A machine-learned model estimated all of the following values to approximate the stated functional; they are not calculations or measurements. Some random noise has been added.

The relaxed separation energy per unit area that estimated r2SCAN assigns to the Bi(0001)/MnP-type NiGe(011) boundary decorated with 3/4 ML of O (remark: not checked against measurements) is about 0.79 J/m².
Note that the estimated r2SCAN+rVV10 interfacial work of separation for the interface between Ta(110) and HfO2(101) (tetragonal zirconia structure) containing 1 ML of Cl (remark: this method failed a lab check: a work of adhesion's change between two substrates) is 0.5 J/m2.
Result for the CoAl(110)/TiO2(101) (rutile structure) interface with N at 10.0 atoms per nm² (remark: not checked against measurements), estimated r2SCAN level, interfacial work of separation: about 1.1 J/m2.
Density functional theory with estimated r2SCAN puts the work of adhesion (energy per area to part the interface into relaxed surfaces, leaving the impurity where the energy is lower) for TiN(110) (rock salt structure) coated with Co(0001), with 3.2 atoms of H per square nanometre at the boundary (remark: not checked against measurements) at 3.37 J/m2.
For reference, the estimated r2SCAN+rVV10 relaxed work of adhesion for an interface holding 13.4 atoms of N per square nanometre between NiAl(110) and WSi-ended W5Si3(110) (W5Si3 structure) (remark: this method has passed no lab check, and failed one on pairs that react) is 2.1 J/m2.
In the estimated r2SCAN+rVV10 description of the Pd(001)/baddeleyite-type HfO2(111) boundary decorated with F at a coverage of 0.42 ML (remark: this method failed a lab check: a work of adhesion's change between two substrates), the relaxed film-substrate work of separation is 1.61 J/m².
We consider the Pt3Sn(111)/Pd-ended delafossite-type PdCoO2(0001) interface after the addition of 0.42 ML of C (remark: this method has passed no lab check, and failed one on pairs that react), for which the estimated r2SCAN+rVV10 relaxed interfacial work of separation is 3.63 J/m².
System: the Ag(001)/ZrO2(101) (tetragonal zirconia structure) interface with 6.6 atoms of C per square nanometre (remark: this method failed a lab check: a work of adhesion's change between two substrates); functional: estimated r2SCAN+rVV10; relaxed work of separation: 0.8 J/m2.
For a system consisting of FeB-type TiSi(110) coated with Rh(111), with a sheet density of 1.2e15 C atoms per cm² at the boundary (remark: not checked against measurements), the estimated r2SCAN relaxed separation work (lower of the values for leaving the impurity on the film or on the substrate) is about 2.6 J/m².
With the estimated r2SCAN functional, the interfacial work of separation (both surfaces relaxed, impurity retained by the one that binds it more strongly) for CaF2(111) (fluorite structure) coated with Co(0001), with Mn at an areal density of 3.9 nm^-2 at the boundary (remark: not checked against measurements) works out to 0.8 J/m2.
Based on estimated r2SCAN, the separation energy per unit area (after relaxation, impurity kept on the side that minimizes the energy) for the interface between Al(111) and MoSi2(001) (molybdenum disilicide structure) containing 6.1 atoms of N per square nanometre (remark: not checked against measurements) is estimated at 1.47 J/m2.
